The numbers that follow are not calculations or measurements: all are machine-learned estimates of what the specified method would give. Some random noise has been added.

Next is the Hf/Si(110) interface with a single cobalt interstitial (remark: an idealized interface), where ML-estimated DFT (r2SCAN) puts the energy of segregation (dopant at the optimal interface site minus dopant in the semiconductor) at -2.6 eV.
Going by ML-estimated DFT (r2SCAN), the segregation energy (dopant energy at the best interface site minus that inside the semiconductor) for an extra cobalt atom between lattice sites at an interface site in the Ru (hcp)/SiGe(100) stack (remark: an idealized interface) should be -2.85 eV.
The ML-estimated DFT (r2SCAN) functional places the minimum segregation energy (interface minus semiconductor interior, at the most favourable site) for one carbon atom in an interstitial position at the plane of contact between ScGe and Ge(111) (remark: an idealized interface) at -2.86 eV.
System: the alpha-FeSi<sub>2</sub>/Ge(100) heterointerface hosting the zinc interstitial (remark: an idealized interface); functional: ML-estimated DFT (r2SCAN); minimum segregation energy (interface minus semiconductor interior, at the most favourable site): about -2.40 eV.
